LaInSe$_{2}$ (R$\bar{3}$m, rhombohedral); ML-DD-r²SCANH with spin-orbit coupling; excess of the smallest direct bandgap over the fundamental bandgap at the DD-r2SCANH level: 0.643 eV
Be$_{5}$HgPd$_{3}$I$_{18}$ (R$\bar{3}$m, rhombohedral); ML-DD-r²SCANH with spin-orbit coupling; excess of the smallest direct bandgap over the fundamental bandgap at the DD-r2SCANH level: 0.019 eV
Zn$_{3}$Sc$_{2}$O$_{6}$ (P1, triclinic); ML-DD-r²SCANH with spin-orbit coupling; excess of the smallest direct bandgap over the fundamental bandgap at the DD-r2SCANH level: 0.007 eV
HfBP$_{2}$SeS$_{6}$ (Fdd2, orthorhombic); ML-DD-r²SCANH; excess of the smallest direct bandgap over the fundamental bandgap at the DD-r2SCANH level: 0.041 eV
barium monoselenide (F$\bar{4}$3m, cubic); ML-DD-r²SCANH with spin-orbit coupling; excess of the smallest direct bandgap over the fundamental bandgap at the DD-r2SCANH level: 0.050 eV
Mg$_{2}$Al$_{2}$O$_{5}$ (P$\bar{1}$, triclinic); ML-DD-r²SCANH with spin-orbit coupling; excess of the smallest direct bandgap over the fundamental bandgap at the DD-r2SCANH level: 0.018 eV
TiCrP$_{2}$S$_{8}$ (P2$_{1}$/m, monoclinic); ML-DD-r²SCANH; excess of the smallest direct bandgap over the fundamental bandgap at the DD-r2SCANH level: 0.041 eV
ZnAl$_{2}$ZrP$_{4}$ (I$\bar{4}$, tetragonal); ML-DD-r²SCANH with spin-orbit coupling; excess of the smallest direct bandgap over the fundamental bandgap at the DD-r2SCANH level: 0.092 eV
TaZnCu$_{2}$BiO$_{6}$ (P$\bar{1}$, triclinic); ML-DD-r²SCANH with spin-orbit coupling; excess of the smallest direct bandgap over the fundamental bandgap at the DD-r2SCANH level: 0.106 eV
PbMgO$_{3}$ (Pm$\bar{3}$m, cubic); ML-DD-r²SCANH with spin-orbit coupling; excess of the smallest direct bandgap over the fundamental bandgap at the DD-r2SCANH level: 0.200 eV
K$_{2}$Cd$_{2}$O$_{3}$ (P2$_{1}$/c, monoclinic); ML-DD-r²SCANH with spin-orbit coupling; excess of the smallest direct bandgap over the fundamental bandgap at the DD-r2SCANH level: 0.000 eV
YAg$_{3}$Hf$_{2}$O$_{7}$ (P6$_{3}$/m, hexagonal); ML-DD-r²SCANH with spin-orbit coupling; excess of the smallest direct bandgap over the fundamental bandgap at the DD-r2SCANH level: 0.021 eV
gadolinium oxytelluride (Amm2, orthorhombic); ML-DD-r²SCANH with spin-orbit coupling; excess of the smallest direct bandgap over the fundamental bandgap at the DD-r2SCANH level: 0.343 eV
P$_{4}$SiSe$_{8}$ (F$\bar{4}$3m, cubic); ML-DD-r²SCANH with spin-orbit coupling; excess of the smallest direct bandgap over the fundamental bandgap at the DD-r2SCANH level: 0.485 eV
Na$_{3}$Sr$_{3}$GaAs$_{4}$ (P6$_{3}$mc, hexagonal); ML-DD-r²SCANH with spin-orbit coupling; excess of the smallest direct bandgap over the fundamental bandgap at the DD-r2SCANH level: 0.000 eV
Ca$_{6}$Y$_{6}$HfTe$_{15}$S$_{2}$ (P$\bar{3}$m1, trigonal); ML-DD-r²SCANH with spin-orbit coupling; excess of the smallest direct bandgap over the fundamental bandgap at the DD-r2SCANH level: 0.155 eV
BeNb$_{3}$V$_{4}$Zn$_{3}$SbO$_{24}$ (R$\bar{3}$m, rhombohedral); ML-DD-r²SCANH with spin-orbit coupling; excess of the smallest direct bandgap over the fundamental bandgap at the DD-r2SCANH level: 0.017 eV
Li$_{2}$HfMoO$_{6}$ (P2$_{1}$/c, monoclinic); ML-DD-r²SCANH with spin-orbit coupling; excess of the smallest direct bandgap over the fundamental bandgap at the DD-r2SCANH level: 0.032 eV
BaMn$_{2}$BiAs (I4mm, tetragonal); ML-DD-r²SCANH with spin-orbit coupling; excess of the smallest direct bandgap over the fundamental bandgap at the DD-r2SCANH level: 0.051 eV
Os4ZnAl6Si (P2); ML-DD-r²SCANH with spin-orbit coupling; excess of the smallest direct bandgap over the fundamental bandgap at the DD-r2SCANH level: 0.273 eV
CuBeGaSi$_{2}$S$_{7}$ (P3$_{1}$, trigonal); ML-DD-r²SCANH with spin-orbit coupling; excess of the smallest direct bandgap over the fundamental bandgap at the DD-r2SCANH level: 0.053 eV
Ba2CdS3 (Pnma); ML-DD-r²SCANH with spin-orbit coupling; excess of the smallest direct bandgap over the fundamental bandgap at the DD-r2SCANH level: 0.000 eV
Rb$_{6}$In$_{2}$GaCu$_{3}$Se$_{16}$ (P$\bar{1}$, triclinic); ML-DD-r²SCANH with spin-orbit coupling; excess of the smallest direct bandgap over the fundamental bandgap at the DD-r2SCANH level: 0.032 eV
potassium tetraselenotungstate (Pnma, orthorhombic); ML-DD-r²SCANH with spin-orbit coupling; excess of the smallest direct bandgap over the fundamental bandgap at the DD-r2SCANH level: 0.017 eV